Estimated by a model fitted to DFT

| Formula | Theory | Separation work [J/m^2] |
|---|---|---|
| MoSe₂(0001) (P6₃/mmc) on a CaPtF₆(11-20) (R-3) substrate | ML-r²SCAN+rVV10 | 0.4 |
| WN(10-10) (P-6m2) on a ThTe(110) (Pm-3m) substrate | ML-r²SCAN+rVV10 | 2.4 |